| Compound | Symmetry | Method | Pressure coefficient of the band gap dE_g/dP [meV/GPa] |
|---|---|---|---|
| Br$_{3}$Cl$_{3}$Cs$_{2}$Se$_{3}$Sr$_{5}$ | C2/c, No. 15 | ML-r2SCAN+rVV10 | 33 |